ML estimates for real and hypothetical materials

Ru(0001)/TiO$_2$(101) (rutile type) / ML-r2SCAN+rVV10 with HSE06 band edges / electron barrier 0.75 eV
Ge$_{0.4}$Te$_{0.26}$S$_{0.34}$ glass / ML-r2SCAN with HSE06's shift (remark: a learned potential made the glass; this method failed a lab check) / estimated Tauc gap 0.84 eV
ZrC (Fm$\bar{3}$m), $\mathrm{C_{i}}$ migration, path: the easiest / ML-r2SCAN on a learned potential's paths / migration barrier 0.63 eV
1L-ZrSe$_3$ supported on Au(111) / ML-r2SCAN+rVV10 with HSE06 band edges (remark: this method failed a lab check) / electron barrier 0.34 eV